Crystal; Method; Remark; Separation energy per unit area [J m-2]
BL WO2F2; ML-r²SCAN+rVV10; this method failed a lab check; 0.35